# Output of a DFT surrogate for materials that may not exist (not simulated directly)

ML-r²SCAN+rVV10 run on tetragonal BaO2(001) with a cubic NaCl(100) overlayer, coincidence cell 2 (remark: this method failed a lab check) finished: interface separation energy = 0.30 J m⁻²
ML-r²SCAN+rVV10 run on Cr(110)/Sn-terminated 211 MAX-structured Zr2SnC(0001) (remark: this method failed a lab check) finished: work of interfacial separation per unit area = 3.17 J m⁻²
ML-HSE06 with spin–orbit coupling run on In0.25Ga0.75As0.6875Sb0.3125/Al0.4375Ga0.5625As0.4375Sb0.5625 on GaAs(110) (remark: this method failed a lab check) finished: Ec(Al0.4375Ga0.5625As0.4375Sb0.5625) - Ec(In0.25Ga0.75As0.6875Sb0.3125) = 0.26 eV
ML-r²SCAN run on Li1 Nd1 O6 Ti2(0 1 1) surface (Pmc21, #26) (remark: 4f levels left out) finished: E_vac − E_VBM = 6.47 eV
ML-r²SCAN run on Ge1 N4 Nb2(0 0 1) surface (P41212, #92) finished: work function φ = 4.60 eV
ML-r²SCAN+rVV10 run on amorphous W34La34Pd23Al9 oxynitride with 13% N (remark: a learned potential made the glass) finished: ρ = 6.37 g/cm3
ML-r²SCAN run on Rb1 Se3 Tl1(0 1 0) surface (Cmc21, #36) finished: E_vac − E_VBM = 3.64 eV
ML-RPBE run on Co3 Fe3 Rh3 Si3 Tm1(1 0 1) surface (Amm2, #38) finished: DFT (RPBE) adsorption energy for O* = -0.99 eV
ML-r²SCAN+rVV10 run on K2PdTe2 (Immm) finished: valence-band hole effective mass = 0.92 mₑ
ML-r²SCAN+rVV10 run on Fe1 Li1 O7 Sb2(1 0 1) surface (C2221, #20) finished: E_vac − E_VBM = 6.65 eV
ML-r²SCAN+rVV10 run on Be1 Cl5 Cs3 (P21/m, #11) finished: estimated band-gap energy = 5.97 eV
ML-HSE run on Gd2O3 (gadolinium(III) oxide) (P-3m1, #164), (0001) surface, from the bulk band edges finished: E_vac − E_VBM = 6.93 eV
ML-r²SCAN+U run on AsScGe2O6 (C2/c) finished: bulk modulus K = 88 GPa
ML-r²SCAN run on Au3 Cr2 In1 O11 Se2 (Pccm, #49) finished: estimated band-gap energy = 1.31 eV
ML-GGA-PBEsol run on Sc5Ca3N8 (R-3m) finished: bulk resistivity at room temperature = 40.4 μΩ cm
ML-DD-RSH-CAM run on Ba1 H1 Lu1 O2 (Imma, #74), K_Ba center (remark: further charges may be stable) finished: (0/-) charge transition level above the VBM = 1.16 eV